Properties predicted by machine learning for known or invented materials (not simulated directly).

Within ML-r2SCAN meta-GGA, Zr2CN in Fd-3m, cubic is found to have an atomic volume of 12.6 Å³ per atom.
Within ML-r2SCAN meta-GGA, Ta6Fe2Ni4TeC in Fd-3m, cubic is found to have an atomic volume of 14.1 Å³ per atom.
SrAl4Ge2 in P2/m, monoclinic was studied in ML-r2SCAN meta-GGA, where its atomic volume equals 21.0 Å³ per atom.
Ca21MnCo3Si4B6 in P1 was studied in ML-r2SCAN meta-GGA, where its atomic volume equals 25.1 Å³ per atom.